Properties predicted by machine learning (not first-principles results):

* single-layer BiOBr/Ni(100) interface: ML-r2SCAN+rVV10 work per unit area to rigidly separate the interface 0.70 J/m²
* single-layer phosphorene/TiN(100) interface: ML-r2SCAN+rVV10 work per unit area to rigidly separate the interface 0.93 J/m²
* single-layer Bi2Te3/Tl(10-10) interface: ML-r2SCAN+rVV10 work per unit area to rigidly separate the interface 0.45 J/m²
* single-layer PdS2/Rh(100) interface: ML-r2SCAN+rVV10 work per unit area to rigidly separate the interface 2.53 J/m²